Formula & Space group & System & Method & Remark & Result \\
\hline
hexagonal Mg(0001)/monoclinic Cu2SiSe3(010) interface & - & - & ML-r2SCAN+rVV10 & this method failed a lab check & work of separation 1.04 J/m² \\
Pt2TaB & P21/m, #11 & - & ML-r²SCAN & - & estimated band gap 0.00 eV \\
film of tetragonal CuAl2(101) on rhombohedral BaNiF6(11-20) & - & - & ML-r2SCAN+rVV10 with HSE06 band edges & this method failed a lab check & electron barrier 0.49 eV \\
Ge2WO5 & Pbcn & - & ML-r²SCAN & - & formation energy -1.72 eV/atom \\
Pu4BeSe8 & F-43m, #216 & - & ML-r²SCAN & - & estimated band gap 0.00 eV \\
single-layer PtTe2 in contact with Cu3Au(111) & - & - & ML-r2SCAN+rVV10 & - & unrelaxed work of separation 1.16 J/m² \\
amorphous Al48As37Sr10Ti5 oxide & - & - & ML-HSE & a learned potential made the glass & estimated gap with tail states 4.85 eV \\
GaK3Sb2 & Ibam, #72 & - & ML-r2SCAN+rVV10 & - & mean electron effective mass 0.74 m_e \\
orthorhombic Al4CO4(110)/orthorhombic BiNbO4(010) junction & - & - & ML-r2SCAN+rVV10 with HSE06 band edges & - & valence offset (film less substrate) 0.17 eV \\
glassy LaMgOx (La:Mg = 72:28) & - & - & ML-r2SCAN+rVV10 & a learned potential made the glass & formation energy -3.44 eV/atom \\
melt-quenched amorphous Bi–Sn–In (53 at.% Bi, 41 at.% Sn and 6 at.% In) & - & - & ML-r2SCAN+rVV10 & a learned potential made the glass & Young's modulus 33.7 GPa \\
H4AgAl3O8 & P2/c, #13 & - & ML-r²SCAN & - & shear modulus 73 GPa \\
BeHgSe2 & I-42d, #122 & substitutional holmium impurity at the mercury site & ML-r2SCAN with HSE06 band edges & further charges may be stable; 4f levels left out & transition level above valence band (+1/0) 1.88 eV \\
CdMn4S5 & I4/m & - & ML-r²SCAN & - & estimated band gap 1.50 eV \\
Li3InP2O8 & C2/m, #12 & - & ML-r²SCAN & - & shear modulus 48.6 GPa \\
Pt3La3Sr11Ba5 & Cmmm, #65 & - & ML-r²SCAN & - & shear modulus 8.2 GPa \\
cubic SrMg(111)/orthorhombic Co2Si(001) interface & - & - & ML-r2SCAN+rVV10 & this method failed a lab check & work of separation 2.51 J/m² \\
single-layer MoSi2N4 in contact with NiSi2(111) & - & - & ML-r2SCAN+rVV10 with HSE06 band edges & this method failed a lab check & electron barrier 0.83 eV \\
Sn3SeS2 & C2/c, #15 & neutral sulfur-site vacancy, μ_S at the S-rich limit & ML-r²SCAN & - & formation energy 2.09 eV \\
Ti2HfBa3O9 & P-3m1, #164 & diffusion of interstitial oxygen, ion charge: -2, path: the easiest & ML-r2SCAN on a learned potential's paths & - & migration barrier 0.62 eV \\
(21-30) PdCaGd surface & P-62m, #189 & - & ML-r²SCAN & - & surface energy 0.84 J/m2 \\
Ru/N-terminated diamond(001) interface & - & - & ML-r2SCAN with HSE06 band edges & this method failed a lab check & electron barrier 3.16 eV \\
VAlO4 & C2/m, #12 & - & ML-r²SCAN & - & mean electron effective mass 3.8 m_e \\
HoRbSe2 & R-3m, #166 & calculated at 300 K & ML-r2SCAN+rVV10 & - & isotopically pure lattice thermal conductivity 3.7 W/(m K) \\